Approximate values from a learned model for possibly hypothetical materials (not calculations).

When Sr5As2OS [Cmc21] is calculated with ML-r²SCAN shifted to the HSE06 gap, the predicted onset above band gap is 0.109 eV.

We ran ML-r²SCAN+rVV10 shifted to the HSE06 gap on Sr6Mg3Te2SeO6 [P-1] and found that its predicted onset above band gap is 0.351 eV.

We ran ML-r²SCAN shifted to the HSE06 gap + SOC on Ba6SbP3 [I-42d] and found that its predicted onset above band gap is 0.121 eV.

We ran ML-r²SCAN+rVV10 shifted to the HSE06 gap on Cs12Rb8Se3S5O2 [C222_1] and found that its predicted onset above band gap is 0.311 eV.

We ran ML-r²SCAN shifted to the HSE06 gap on Sr3Y2TeO9 [P-3m1] and found that its predicted onset above band gap is 0.684 eV.

We ran ML-r²SCAN shifted to the HSE06 gap on RbC4N5 [P2_1/c] and found that its predicted onset above band gap is 0.029 eV.

We ran ML-r²SCAN+U shifted to the HSE06 gap on CoWO3(SeO4) [Pmmn] and found that its predicted onset above band gap is 0.243 eV.

When Ac10O9F11 [P1] is calculated with ML-r²SCAN+U shifted to the HSE06 gap, the predicted onset above band gap is 0.615 eV.

When Ag2BeSiS4 [I-4] is calculated with ML-r²SCAN shifted to the HSE06 gap, the predicted onset above band gap is 0.257 eV.

When Ce2Si3O9 [P-1] is calculated with ML-r²SCAN+U shifted to the HSE06 gap, the predicted onset above band gap is 0.684 eV.

We ran ML-r²SCAN shifted to the HSE06 gap on Ba2Dy3Y2S4O12F11 [Ima2] (remark: 4f levels left out) and found that its predicted onset above band gap is 0.103 eV.

We ran ML-r²SCAN+U shifted to the HSE06 gap on Bi2Cu2O5 [Iba2] and found that its predicted onset above band gap is 0.142 eV.

We ran ML-r²SCAN+rVV10 shifted to the HSE06 gap on BaCa2S3 [Immm] and found that its predicted onset above band gap is 0.494 eV.

We ran ML-r²SCAN+rVV10 shifted to the HSE06 gap on K3Na3SnCl8 [R-3m] and found that its predicted onset above band gap is 0.216 eV.

When C12H10F4O3 [P-1] is calculated with ML-r²SCAN+rVV10 shifted to the HSE06 gap, the predicted onset above band gap is 0.039 eV.

We ran ML-r²SCAN+rVV10 shifted to the HSE06 gap on disodium disulfide [P-62m] and found that its predicted onset above band gap is 1.180 eV.

When C10H6I2 [Cc] is calculated with ML-r²SCAN+rVV10 shifted to the HSE06 gap, the predicted onset above band gap is 0.090 eV.

When Li6CuBi4O10 [P-1] is calculated with ML-r²SCAN shifted to the HSE06 gap, the predicted onset above band gap is 0.188 eV.

When TlNa2CeCl6 [R3] is calculated with ML-r²SCAN+U shifted to the HSE06 gap, the predicted onset above band gap is 1.614 eV.

We ran ML-r²SCAN+rVV10 shifted to the HSE06 gap on NaAg2PuBr6 [R-3] and found that its predicted onset above band gap is 0.766 eV.

When RaAl4Si2S10(SH)2 [P1] is calculated with ML-r²SCAN shifted to the HSE06 gap, the predicted onset above band gap is 0.315 eV.

We ran ML-r²SCAN shifted to the HSE06 gap on Sr3Se2O9 [P6_3/mmc] and found that its predicted onset above band gap is 0.857 eV.

We ran ML-r²SCAN shifted to the HSE06 gap on tricalcium diborate [P-1] and found that its predicted onset above band gap is 0.702 eV.

When BaFe(AsO4)F2 [Cmcm] is calculated with ML-r²SCAN+U shifted to the HSE06 gap, the predicted onset above band gap is 0.092 eV.

We ran ML-r²SCAN shifted to the HSE06 gap on GeAgTe [P21] and found that its predicted onset above band gap is 0.229 eV.

When Ba2Ag2Te2S [C2/m] is calculated with ML-r²SCAN+rVV10 shifted to the HSE06 gap, the predicted onset above band gap is 0.127 eV.

When potassium fluoride [Pm-3m] is calculated with ML-r²SCAN shifted to the HSE06 gap, the predicted onset above band gap is 0.079 eV.

We ran ML-r²SCAN+U shifted to the HSE06 gap on Co2Ti3Mo(PO4)6 [R3] and found that its predicted onset above band gap is 0.010 eV.

We ran ML-r²SCAN shifted to the HSE06 gap on BiMgNpS6 [P-31c] and found that its predicted onset above band gap is 0.156 eV.

When Y2AlN3 [C2/c] is calculated with ML-r²SCAN shifted to the HSE06 gap, the predicted onset above band gap is 0.281 eV.

When Tl2KLuCl6 [Fm-3m] is calculated with ML-r²SCAN+rVV10 shifted to the HSE06 gap, the predicted onset above band gap is 0.152 eV.

We ran ML-r²SCAN+rVV10 shifted to the HSE06 gap on RbTaNb2O8 [Cmc2_1] and found that its predicted onset above band gap is 0.415 eV.